Neural-network predictions for known or invented materials (not simulated directly):

Bi₂TeSI₂ in Pm by ML-r2SCAN+rVV10 => formation energy -0.44 eV/atom
RaBrF in P4/nmm by ML-GW (G0W0@r2SCAN) => predicted band gap 7.51 eV